| compound | space group | method | largest harvesting figure [GPa] |
|---|---|---|---|
| CsSmSnS4 | P212121 | ML-r²SCAN+rVV10 and r²SCAN | 0.1 |
| Sn2MnY6S14 | P3 | ML-r²SCAN+rVV10 and r²SCAN | 4.8 |
| AgGe3TaO9 | P-6c2 | ML-r²SCAN | 0.2 |
| Bi2AgYS5 | Cmc2_1 | ML-r²SCAN+rVV10 and r²SCAN | 1.9 |